Learned estimates of DFT results for possibly hypothetical materials

LiTiH2 (P4/mmm) by ML-PBEsol -> estimated band gap 0.00 eV
LaMgZrZn₈Cu (Cm) by ML-r2SCAN -> estimated band gap 0.00 eV
Li₃Ga₂CoO₆ (C2) by ML-r2SCAN -> estimated band gap 2.39 eV
C14H18Cl2As2Se2 (P21/c) by ML-r2SCAN+rVV10 -> estimated band gap 2.97 eV